Surrogate-model predictions for materials that may not exist (not simulated directly).

[ML-r2SCAN] amorphous SiO₂/HfO₂ with a mixed-oxide dipole layer (75% Ca, 25% Zr) (remark: a learned potential made the glass; this method failed a lab check; the HfO2 is largely crystalline): Vth change = -0.691 V
[ML-r2SCAN] Pd₆Ca₂GeB [R3̄m]: estimated band-gap energy = 0.00 eV
[ML-r²SCAN+rVV10 with HSE06 band edges] HfS3 [P21/m], Cl on S's site (remark: further charges may be stable): transition level ε(0/+1) measured from the VBM = 1.88 eV
[ML-r²SCAN+rVV10 with HSE06 band edges] CaWO₄ (001) [I4₁/a]/Cs₂O (101̄4) [R3̄m]: valence band offset Ev(CaWO₄) − Ev(Cs₂O) = -3.89 eV
[ML-r2SCAN] HfZrCu [P4/mmm]: shear elastic modulus = 56 GPa
[ML-r2SCAN] CsPdTe4 [P-6]: plasma frequency ωp = 2.58 eV
[an ML model of a learned potential] amorphous Si90Mg10 oxide: specific mass = 2.23 g/cm^3
[ML-r2SCAN] Fe₅₁W₃₄P₉Mo₆ glass (remark: a learned potential made the glass; the modulus is about 15% above a fully relaxed glass's): elastic modulus (E) = 175 GPa
[ML-r²SCAN+rVV10] Al₄GaAs₅ [Imm2], neutral vacancy on the Al sublattice, Al-rich conditions: formation enthalpy = 4.59 eV
[ML-r²SCAN+rVV10] PtCa₆C [C2/m]: estimated band-gap energy = 0.00 eV
[ML-r2SCAN] Rh2Ge3 [P63/mmc]: estimated band-gap energy = 0.00 eV
[ML-r²SCAN+rVV10] Mg₃Ce₃NaKCl₂₃ [P2]: effective mass of electrons = 47 m_0